Y$_{0.6}$Tm$_{0.4}$O$_{1.5}$–Si interface / ML-r²SCAN with hybrid band edges (remark: a learned potential made the glass; this method failed a lab check; 4f levels left out) / ΔE$_{c}$ (Y$_{0.6}$Tm$_{0.4}$O$_{1.5}$ relative to Si) 1.62 eV
Sn$_{0.8}$Zr$_{0.2}$O$_{1.22}$N$_{0.52}$–4H-SiC interface / ML-r²SCAN with hybrid band edges (remark: a learned potential made the glass; this method failed a lab check) / ΔE$_{c}$ (Sn$_{0.8}$Zr$_{0.2}$O$_{1.22}$N$_{0.52}$ relative to 4H-SiC) -1.41 eV